Surrogate-model predictions

[ML-predicted r2SCAN+rVV10] actinium(100) (Fm-3m)/FeNi(001) (P4/mmm): ideal work of separation = 2.4 J m⁻²
[ML-predicted r2SCAN+rVV10] tantalum iridium telluride (001) (Pmn21)/neodymium(0001) (P63/mmc): ideal work of separation = 1.8 J m⁻²
[ML-predicted r2SCAN+rVV10] PdCoO2(01-12) (R-3m)/silicon carbide (110) (F-43m) (remark: this method failed a lab check: work of separation): ideal work of separation = 2.7 J m⁻²
[ML-predicted r2SCAN+rVV10] Fm-3m Na2Se(111) on F-43m ZnSe(111)A: ideal work of separation = 0.5 J m⁻²
[ML-predicted r2SCAN+rVV10] aluminum arsenide (100) (F-43m)/silver zinc tin sulfide (001) (I-42m): ideal work of separation = 1.9 J m⁻²
[ML-predicted r2SCAN+rVV10] hafnium diboride (0001) (P6/mmm)/zinc oxide (10-10) (P63mc) (remark: this method failed a lab check: work of separation): ideal work of separation = 3.5 J m⁻²
[ML-predicted r2SCAN+rVV10] RbTmS2(10-14) (R-3m)/CaCd2As2(10-11) (P-3m1): ideal work of separation = 0.7 J m⁻²
[ML-predicted r2SCAN+rVV10] P63/mmc AuSn(10-10) on P4/mmm CuAu(110): ideal work of separation = 1.8 J m⁻²
[ML-predicted r2SCAN+rVV10] lead(100) (Fm-3m)/ThNi2(0001) (P6/mmm): ideal work of separation = 2.4 J m⁻²
[ML-predicted r2SCAN+rVV10] CaAg(010) (Cmcm)/iron(II) fluoride (110) (P42/mnm) (remark: this method failed a lab check: work of separation): ideal work of separation = 2.2 J m⁻²
[ML-predicted r2SCAN+rVV10] Ti2InN(0001) (P63/mmc)/germanium telluride (11-20) (R3m) (remark: this method failed a lab check: work of separation): ideal work of separation = 2.8 J m⁻²
[ML-predicted r2SCAN+rVV10] nickel monosilicide (111) (Pnma)/CuPN2(110) (I-42d) (remark: this method failed a lab check: work of separation): ideal work of separation = 2.5 J m⁻²
[ML-predicted r2SCAN+rVV10] cobalt digermanide (111) (Cmce)/Mn3Ga(001) (I4/mmm): ideal work of separation = 3.4 J m⁻²
[ML-predicted r2SCAN+rVV10] sodium sulfide (111) (Fm-3m)/SmSF(001) (P4/nmm): ideal work of separation = 0.4 J m⁻²
[ML-predicted r2SCAN+rVV10] Pnma NiSi(001) on R-3c InF3(01-12) (remark: this method failed a lab check: work of separation): ideal work of separation = 1.3 J m⁻²
[ML-predicted r2SCAN+rVV10] lanthanum dihydride (111) (Fm-3m)/hafnium oxide (111) (Fm-3m) (remark: this method failed a lab check: work of separation): ideal work of separation = 1.1 J m⁻²
[ML-predicted r2SCAN+rVV10] CaTi2O4(001) (Cmcm)/magnesium(10-11) (P63/mmc): ideal work of separation = 1.3 J m⁻²
[ML-predicted r2SCAN+rVV10] Fm-3m Ac(111) on P213 OsSi(100) (remark: this method failed a lab check: work of separation): ideal work of separation = 3.5 J m⁻²
[ML-predicted r2SCAN+rVV10] beryllium(0001)/B-terminated magnesium diboride (0001) (remark: this method has passed no lab check, and failed one on pairs that react): ideal work of separation = 4.3 J m⁻²
[ML-predicted r2SCAN+rVV10] YGe3(001) (Cmcm)/CuAl(001) (C2/m): ideal work of separation = 2.1 J m⁻²
[ML-predicted r2SCAN+rVV10] cobalt disilicide (111) (Fm-3m)/BaAgSb(0001) (P63/mmc) (remark: this method failed a lab check: work of separation): ideal work of separation = 0.9 J m⁻²
[ML-predicted r2SCAN+rVV10] sodium(100) (Im-3m)/scandium arsenide (100) (Fm-3m): ideal work of separation = 0.7 J m⁻²
[ML-predicted r2SCAN+rVV10] titanium silicon carbide (0001) (P63/mmc)/hafnium diboride (10-11) (P6/mmm): ideal work of separation = 4.2 J m⁻²
[ML-predicted r2SCAN+rVV10] lanthanum(111) (Fm-3m)/tin monoxide (001) (P4/nmm) (remark: this method failed a lab check: work of separation): ideal work of separation = 0.9 J m⁻²